Machine-learning estimates, not calculations

Within ML-estimated HSE06, a nearest-neighbor pair of substitutional Na on the Ga sublattice and C on the Ga site in wurtzite GaN (remark: shallow levels aren't counted) is found to have a +2/+1 level relative to the VBM of 0.02 eV. Within ML-HSE06, Ca substituting for In paired with one F atom in an interstitial position at nearest-neighbour distance in cubic In2O3 is found to have a defect-pair binding energy for Ca_In(-1) + F_i(-1) → Ca_In–F_i(-2) of -0.02 eV. Within estimated HSE06, C on Ga's site next to Sr on Ga's site in β-Ga2O3 in C2/m is found to have an energy released by the reaction C_Ga(+1) + Sr_Ga(0) → C_Ga–Sr_Ga(+1) of 1.28 eV. Within ML-HSE06, Si replacing a Zn atom beside La replacing a Zn atom in InGaZnO4 in P2/m (an ordered alloy) is found to have a binding energy (positive if they attract) (Fermi level at the conduction band's bottom) of -0.37 eV. Within ML-predicted HSE06, Hf on the Al site beside Cl in place of one N atom in wurtzite AlN in P63mc is found to have a fixed-charge binding energy (q = +2) of 0.19 eV. Within estimated HSE06, the Ga_Zr–V_Zr complex in charge state -5 in tetragonal ZrO2 is found to have a migration barrier of 2.59 eV. Within ML-HSE06, the Sc_Hf-Ta_Hf pair in monoclinic HfO2 in P21/c (remark: shallow levels aren't counted) is found to have a transition level above valence band (0/-1) of 4.79 eV. The 1NN complex of Mn at an interstitial site with substitutional Sc on the Ti site in tetragonal SrTiO3 was studied in surrogate HSE06 (remark: shallow levels aren't counted), where its +3/+2 thermodynamic level (from VBM) equals 1.18 eV. One Zr atom in place of a host Cd atom and Nb substituting for Cd on neighbouring sites in zinc-blende CdTe was studied in ML-predicted HSE06, where its binding energy (attraction positive) for Nb_Cd(+1) + Zr_Cd(0) → Nb_Cd–Zr_Cd(+1) equals 0.23 eV. Mg on Ca's site next to interstitial Be in cubic CaF2 was studied in ML-predicted HSE06 (remark: shallow levels aren't counted), where its transition level above valence band (+2/0) equals 6.57 eV. Within ML-predicted HSE06, the first-neighbour pair formed by Cd substituting for Si and one O atom in an interstitial position in β-Si3N4 (remark: shallow levels aren't counted) is found to have a transition level above valence band (0/-1) of 0.98 eV. Within ML-r2SCAN, Cr interstitial in the +1 charge state in θ-Al2O3 is found to have a migration barrier of 0.42 eV. Within ML-estimated HSE06, F substituting for O in the first coordination shell of N at a site normally held by O in wurtzite ZnO in P63mc is found to have a binding energy (positive if they attract) (between neutral defects) of 1.72 eV. Within ML-predicted HSE06, the first-neighbour pair formed by the Pt-on-Ge substitution and a single Te atom replacing Ge in diamond-cubic Ge is found to have a binding energy (positive if they attract) (Fermi level at the conduction band's bottom) of 1.47 eV. The 0 state of S interstitial in GaSb in F-43m (zinc-blende) was studied in ML-HSE06, where its energy barrier for diffusion (excluding formation) equals 0.9 eV. Within ML-HSE06, P on interstitial sites [-1] in ZnTe in F-43m (zinc-blende) is found to have an activation energy for migration of 0.76 eV. Within estimated HSE06, Li(B) diffusing via V(B) in charge state +1 in BAs (zinc-blende) is found to have a diffusion barrier of 3.31 eV. The Sn_Mg-N_i complex in MgO in Fm-3m was studied in ML-HSE06, where its binding energy (positive if they attract) (between neutral defects) equals 2.5 eV. Vacancy-assisted Se on C sites (with V_C), q = +2 in C (diamond-cubic) was studied in ML-predicted r2SCAN, where its kinetic barrier to long-range diffusion equals 9.09 eV. The B_Si substitutional defect with Hf occupying one C site as its nearest neighbour in 3C-SiC was studied in ML-HSE06 (remark: shallow levels aren't counted), where its transition level above valence band (+1/0) equals 1.27 eV. Nb migration by the vacancy mechanism in BeO in P63mc (wurtzite, on Be's site, paired with a vacancy of Be, charge +1) was studied in ML-estimated r2SCAN, where its migration barrier equals 2.74 eV. Within ML-estimated HSE06, Au substituting for Si paired with Na occupying one Si site at nearest-neighbour distance in silicon (remark: shallow levels aren't counted) is found to have a transition level above valence band (0/-1) of 0.72 eV. Within ML-estimated HSE06, a complex of one Cu atom in place of a host Sn atom and Y on the Sn sublattice at nearest-neighbour separation in rutile SnO2 (remark: shallow levels aren't counted) is found to have a location of ε(+1/0) above the valence band edge of 0.35 eV. Within ML-estimated HSE06, the Ga_Si-Na_Si complex in α-quartz SiO2 is found to have a complex binding energy with E_F at the conduction band's bottom of -2.19 eV. The +1 state of the Pd interstitial in InGaAs2 (ordered zinc-blende) was studied in ML-predicted r2SCAN, where its rate-limiting migration barrier equals 0.31 eV. A complex of a vanadium interstitial defect and a F dopant on an O site in cubic Sc2O3 in Ia-3 was studied in ML-estimated HSE06, where its pairing energy for (F(O)-vanadium(i))× formed from F(O)× + vanadium(i)× (isolated defects minus complex) equals 0.81 eV. Within surrogate HSE06, the 1NN complex of one Pd atom in place of a host Ge atom with the N interstitial in zinc-blende SiGe (an ordered alloy) (remark: shallow levels aren't counted) is found to have a transition level above valence band (-1/-2) of 1.07 eV. Within ML-HSE06, the nearest-neighbour configuration of the Mn interstitial and Ti at a site normally held by Ce in ceria (CeO2) in Fm-3m is found to have an energy released by the reaction Ti_Ce(0) + Mn_i(+5) → Ti_Ce–Mn_i(+5) of 1.39 eV. Within surrogate HSE06, K at an interstitial site and one Te atom in place of a host O atom side by side in cuprite Cu2O is found to have a binding energy (positive if they attract) (Te_O(0) + K_i(+1) → Te_O–K_i(+1)) of 0.2 eV. Within surrogate DFT-HSE06, vanadium at an interstitial site complexed with substitutional oxygen on the arsenic site in zinc-blende GaAs is found to have a binding energy (positive if they attract) (O_As(0) + vanadium_i(+1) → O_As–vanadium_i(+1)) of 1.01 eV. The Li_Ga-H_i pair in cubic GaP was studied in ML-estimated HSE06, where its binding energy of the neutral pair equals 2.84 eV. Within estimated HSE06, Fe at an interstitial site adjacent to one Mg atom in place of a host La atom in hexagonal La2O3 (remark: shallow levels aren't counted) is found to have a ε(+3/+2) measured down from the conduction band edge of 4.15 eV.